Values estimated by a neural network for known or invented materials:

When a selenium-site vacancy (V_Se) in K2GaBSe4 in I-4 is calculated with ML-DD-RSH-CAM (remark: further charges may be stable), the acceptor ionization energy (0/-) is 2.97 eV.

When P21/m V2O5(001) on P3221 SiO2(10-10) is calculated with ML-r2SCAN+rVV10 with HSE06 band edges, the valence-band offset (V2O5 minus SiO2) is 0.37 eV.

We ran ML-DFT-HSE06 on the hydrogen interstitial (H_i) in La10Mg3Zn3Cu2S23 in Cmc2_1 (remark: further charges may be stable) and found that its charge-state transition level (+/0) referenced to the VBM is 1.34 eV.

We ran ML-r2SCAN+rVV10 on C10H6I2 in Cc and found that its modulus of rigidity is 5.0 GPa.

We ran ML-DFT-r2SCAN on Ti2TcAu in R-3m and found that its heat of formation is -0.50 eV per atom.

When aluminum incorporated on the zinc sublattice (Al_Zn) in ordered Cd0.75Zn0.25S in P-43m is calculated with ML-r2SCAN with HSE06 band edges (remark: further charges may be stable), the charge-state transition level (+/0) referenced to the VBM is 2.30 eV.

We ran an ML model of a dielectric-dependent hybrid + SOC on SrSnO3/AgTaO3, (001) orientation, at the in-plane lattice constant of Ba0.5Sr0.5TiO3 (remark: this method failed a lab check) and found that its conduction-band offset (AgTaO3 minus SrSnO3) is -0.12 eV.

We ran ML-r2SCAN+rVV10 on Na2PtAs4S8 in P-1 and found that its predicted energy band gap is 1.53 eV.

When melt-quenched amorphous Si–Y–Ti–O (21.5 at.% Si, 11.6 at.% Y, 2.1 at.% Ti and 64.7 at.% O) is calculated with ML-DFT-r2SCAN (remark: a learned potential made the glass), the formation energy E_f is -3.22 eV per atom.

When manganese incorporated on the magnesium sublattice (Mn_Mg) in dimagnesium silicate in P-3m1 (under the most favorable growth conditions for the defect) is calculated with ML-r2SCAN with HSE06 band edges (remark: further charges may be stable), the formation energy for E_F in the middle of the band gap is 0.22 eV.

When KBaHf6N9 in P312 (temperature: 300) is calculated with ML-DFT-r2SCAN, the average lattice thermal conductivity κ_L at 300 K without isotope scattering (Boltzmann transport equation, r2SCAN) is 7.3 W m-1 K-1.

When InAs covered by amorphous Ti0.8Ga0.2O1.9 is calculated with ML-r2SCAN with hybrid band edges (remark: a learned potential made the glass; this method failed a lab check), the electron tunneling barrier is 2.09 eV.

When Pd5CuZn3 in I4mm is calculated with ML-DFT-r2SCAN, the bulk modulus B is 165 GPa.

We ran ML-DFT-r2SCAN on GdB3O6 in Cc (remark: without LO-TO splitting) and found that its highest phonon wavenumber at q = 0 (without LO–TO splitting) is 1549 cm⁻¹.

We ran ML-DFT-r2SCAN on CoNi4Pd3 in I4/mmm and found that its heat of formation is 0.05 eV per atom.

We ran ML-r2SCAN+rVV10 on Sc6TaNi13Ge8 in P6_3/mmc and found that its bulk modulus B is 162 GPa.

We ran ML-HSE06 + SOC on CdxMg1−xTe (x = 0.75)/MgTe, (001) orientation, at the in-plane lattice constant of Zn0.5625Cd0.4375Te (remark: this method failed a lab check) and found that its conduction-band offset (MgTe minus Cd0.75Mg0.25Te) is 0.81 eV.

We ran ML-DFT-r2SCAN on Lu3Sc3Tl2O10 in Cmcm (remark: without LO-TO splitting) and found that its highest phonon wavenumber at q = 0 (without LO–TO splitting) is 717 cm⁻¹.

When Ni3Pd2S8 in C2/m is calculated with ML-DFT-r2SCAN, the Drude plasma energy ħΩ_p is 2.07 eV.

When Pd (100) on LiAlGe (110) is calculated with ML-r2SCAN+rVV10 with HSE06 band edges (remark: this method failed a lab check), the Schottky barrier to the conduction band is 0.31 eV.

When AlPaBr4Cl3F in P1 is calculated with ML-DFT-r2SCAN, the hole mass is 5.1 m_0.

We ran ML-DFT-r2SCAN on NaCdF3 in R3c and found that its hole mass is 3.01 m_0.

When a (120)-oriented Rb2BaPbSb2 surface in Pmc2_1 is calculated with ML-r2SCAN+rVV10, the IP is 2.60 eV.

We ran ML-DFT-r2SCAN on LiAl2NbN4 in Pmn2_1 (remark: without LO-TO splitting) and found that its highest phonon wavenumber at q = 0 (without LO–TO splitting) is 867 cm⁻¹.

When NaSr2Ga2Si2O8(AsO4) in I4_1/acd is calculated with ML-DFT-HSE06, the predicted energy band gap is 4.93 eV.

We ran ML-r2SCAN+rVV10 on HfS2 (0001) on Bi2Se3 (0001) (remark: this method failed a lab check) and found that its ideal work of separation (W_sep) is 0.24 J/m².

When 4H-SiC covered by amorphous Ta0.7Ho0.3O1.6N0.4 is calculated with ML-r2SCAN with hybrid band edges (remark: a learned potential made the glass; this method failed a lab check; 4f levels left out), the electron tunneling barrier is -0.15 eV.

We ran ML-r2SCAN and r2SCAN+rVV10 on Ca2AgGaTe4 in I-42m and found that its high-frequency dielectric constant ε_∞ is 6.55.

When Y2Co3CuGe4 in P-4m2 is calculated with ML-DFT-PBEsol, the room-temperature resistivity is 33.4 μΩ-cm.

We ran ML-DFT-HSE06 on sulfur incorporated on the chlorine sublattice (S_Cl) in Cd2(BO3)Cl in Pnma (remark: further charges may be stable) and found that its charge-state transition level (+/0) referenced to the VBM is 1.17 eV.

When a (11-2)-oriented Sr2PtTi2 surface in C2/m is calculated with an ML model of the study of adsorption in HSE06 (starting from r2SCAN's structures), the hybrid-DFT (HSE06) adsorption energy for *S is -3.40 eV.

We ran ML-DFT-r2SCAN on a (121)-oriented V5CN4 surface in I4/m and found that its WF is 3.77 eV.